# Values estimated by a neural network for materials that may not exist (not simulated directly)

At the ML-r²SCAN+U shifted to the HSE06 gap level, LiFeVO4 (No. 2) shows an optical absorption edge at 1 μm⁻¹ (direct transitions only) of 2.27 eV.
At the ML-r²SCAN+U shifted to the HSE06 gap level, Zn5Be4Fe3Si6O24 (No. 13) shows an optical absorption edge at 1 μm⁻¹ (direct transitions only) of 5.02 eV.
At the ML-r²SCAN+rVV10 shifted to the HSE06 gap level, Rb2Pt3S4 (Fmmm) shows an optical absorption edge at 1 μm⁻¹ (direct transitions only) of 2.58 eV.
At the ML-r²SCAN shifted to the HSE06 gap level, ordered NaIn0.5Ga0.5O2 (No. 164) shows an optical absorption edge at 1 μm⁻¹ (direct transitions only) of 4.23 eV.
At the ML-r²SCAN shifted to the HSE06 gap + spin-orbit coupling level, ZnI2 (zinc diiodide) (No. 72) shows an optical absorption edge at 1 μm⁻¹ (direct transitions only) of 3.78 eV.
At the ML-r²SCAN+rVV10 shifted to the HSE06 gap level, Mg3NiTe2Cl6 (P21/c) shows an optical absorption edge at 1 μm⁻¹ (direct transitions only) of 1.99 eV.
According to ML-r²SCAN+rVV10 shifted to the HSE06 gap, AgTl2VSe4 (No. 121) has an optical absorption edge at 1 μm⁻¹ (direct transitions only) of 1.94 eV.
According to ML-r²SCAN shifted to the HSE06 gap, Nd3NaPbS7 (No. 173) has an optical absorption edge at 1 μm⁻¹ (direct transitions only) of 2.18 eV.